Ge-O-N glass (N/(N+O) = 0.4)
functional: ML-HSE06 hybrid DFT
remark: a learned potential made the glass
predicted energy gap including band tails: 3.30 eV

SiAlOx glass (Si:Al = 97:3)
functional: ML-HSE06 hybrid DFT
remark: a learned potential made the glass
predicted energy gap including band tails: 6.26 eV